tetragonal NbPd3In2 [P4/mmm, no. 123] | ML-r2SCAN | K/G 3.3
CaLa4Sn6 [P-6m2] | ML-r2SCAN | K/G 2.0
Ir4PdO4 [P-1] | ML-r2SCAN | K/G 2.9
monoclinic Be2ScTaN4 [P2/m, no. 10] | ML-r2SCAN | K/G 1.6
orthorhombic Pr2Ga9Ni6Au3 [Pmmn, no. 59] | ML-r2SCAN | K/G 2.5
Na2CdFeGe3C3N6 [P1] | ML-r2SCAN | K/G 2.2
WIn8 [I4/mmm] | ML-r2SCAN | K/G 4.5
hexagonal Y3TbN2 [P63/mmc, no. 194] | ML-r2SCAN | K/G 1.9
rhombohedral NiRh3O6 [R3, no. 146] | ML-r2SCAN+U | K/G 2.6
ScCo5 [C2/m] | ML-r2SCAN | K/G 2.6
C22H16N2O [P1] | ML-r2SCAN+rVV10 | K/G 2.5
tetragonal Sr3CaZn2Ag2Pd2 [P4mm, no. 99] | ML-r2SCAN | K/G 2.3
tetragonal LuSi2Ag3Bi2Te10 [I-4, no. 82] | ML-r2SCAN+rVV10 | K/G 2.8
tetragonal BaRuRhTi2 [I-4m2, no. 119] | ML-r2SCAN | K/G 2.2
tetragonal SiCo2AuN [P4/mmm, no. 123] | ML-r2SCAN | K/G 2.3
orthorhombic Ra5NbN4Cl2 [Amm2, no. 38] | ML-r2SCAN | K/G 2.5
La2MgTi5C3N [C2/m] | ML-r2SCAN | K/G 1.8
rhombohedral La3CoRh8 [R-3m, no. 166] | ML-r2SCAN | K/G 3.9
orthorhombic Na2BeGeO4 [Pmn21, no. 31] | ML-r2SCAN | K/G 2.1
orthorhombic CsSc2Ag3Te5 [Cmcm, no. 63] | ML-r2SCAN+rVV10 | K/G 2.0
monoclinic Al3InSn4Hg8Te4S12 [P21/c, no. 14] | ML-r2SCAN | K/G 2.3
tetragonal Cr5Ni3 [I4/mcm, no. 140] | ML-r2SCAN | K/G 1.4
triclinic La8ZnGa3Sb16Pt12 [P1, no. 1] | ML-r2SCAN | K/G 2.7
tetragonal Zr5TaCo4 [P4/mmm, no. 123] | ML-r2SCAN | K/G 2.2
monoclinic Pr2SiO4Te | ML-r2SCAN | K/G 2.0
TiCo5Nb4 [C2/m] | ML-r2SCAN | K/G 2.5
cubic Ca6HfO8 [Fm-3m, no. 225] | ML-r2SCAN | K/G 1.4
CsTlSiSe3 [C2/m] | ML-r2SCAN+rVV10 | K/G 2.5
TaRuRhGa [I-4m2] | ML-r2SCAN | K/G 2.4
Zr3CoIr2AlIn2 [Amm2] | ML-r2SCAN | K/G 2.5
rhombohedral Y2PtAl6Ge4 [R-3m, no. 166] | ML-r2SCAN | K/G 1.7
La3Hf2Au [P-3m1] | ML-r2SCAN | K/G 2.1